Surrogate-model predictions for real and hypothetical materials (not first-principles results)

Q: What does ML-r2SCAN+rVV10 with HSE06 band edges give for a Ti5Al2C3(0001) (R-3m) contact on Zn2SnO4(101) (Imma) [spinel (111)] (remark: this method failed a lab check)?
A: The φ_Bn is -0.43 eV.